Estimated by a model fitted to DFT

Q: What does ML-HSE06 give for Al on Hf's site next to O on Hf's site in monoclinic HfO2 (P21/c)?
A: The association energy for Fermi level at the host's own trapped hole's level (> 0 is attractive) is 0.67 eV.

Q: What does ML-predicted HSE06 give for a carbon–oxygen defect pair (C$_{N}$–O$_{i}$) in hexagonal GaN?
A: The association energy for C$_{N}^{3+}$ + O$_{i}^{1+}$ → (C$_{N}$-O$_{i}$)$^{4+}$ (> 0 is attractive) is 2.76 eV.

Q: What does ML-estimated r2SCAN give for Mn$_{i}$ diffusion in SiC (#186) (4H, 2+ charge state)?
A: The migration barrier is 2.78 eV.

Task: estimate the ML-estimated HSE06 result for an indium–scandium defect pair (InZr–ScZr) in monoclinic ZrO$_2$.
Answer: association energy for neutral pair from neutral constituents (> 0 is attractive) 1.02 eV